Task: estimate the ML-r2SCAN meta-GGA result for the neutral manganese vacancy in Pt2Mn in No. 139 (at the Mn-rich extreme).
Answer: formation energy 2.65 eV

Task: estimate the ML-r2SCAN+rVV10 with HSE06 band edges result for a MnTe(10-12)/Te(10-10) junction.
Answer: valence offset (film less substrate) 0.05 eV

Q: What does ML-DD-RSH-CAM give for nitrogen replacing oxygen in GaScCu2O4 in No. 164 (remark: further charges may be stable)?
A: The transition level above valence band (0/-1) is 1.49 eV.

Q: What does ML-r2SCAN with HSE06 band edges give for RhSn on Si(001), with interfacial S (remark: this method failed a lab check)?
A: The electron barrier is 0.53 eV.

Task: estimate the ML-r2SCAN+rVV10 result for monolayer BiOI on TiSe2.
Answer: unrelaxed work of separation 0.24 J/m²

Task: estimate the ML-r2SCAN+rVV10 result for the (104) surface of La2Pd9Bi in P4/mmm.
Answer: work function 3.94 eV

Task: estimate the ML-r2SCAN meta-GGA result for Al4Eu3Sr6B2O18(0 1 0) in No. 2.
Answer: surface energy 1.02 J/m2

Q: What does ML-r2SCAN+rVV10 give for Sc9Sn3Te10Ir2 in No. 12?
A: The bulk modulus is 61 GPa.